Estimates, from a fitted model

# ML-estimated formation enthalpy [eV/atom]; ML-estimated Debye temperature Θ_D [kelvin]
orthorhombic barium thallium oxide BaTl$_{2}$O$_{4}$ (Pnma), -1.5 254
SnWCl$_{0.04}$O$_{3.96}$, -1.9 284
Cs(CuTe)$_{2}$, -0.53 162
V$_{11}$Nb intermetallic, -0.06 360
SmAgF4, -3.2 278
Co$_{0.15}$Nb$_{2.85}$Sn$_{0.9}$ intermetallic, -0.19 289
europium bromide EuBr$_{2}$, -2.4 162
CSCl3 (P21/c), -0.21 169
TaRh intermetallic, -0.49 312
Eu2ZnH4Se2F6, -2.3 272
potassium vanadium copper oxide K$_{4}$V$_{2}$Cu$_{4}$O$_{11}$, -1.8 325
DyHg$_{3}$ intermetallic, -0.45 144
Se$_{7}$B$_{2}$, -0.18 170
aluminum molybdenum phosphide AlMoP, -0.63 514
gadolinium cobalt germanide GdCo$_{2}$Ge, -0.53 327
rubidium lanthanum chloride RbLaCl$_{4}$, -2.6 202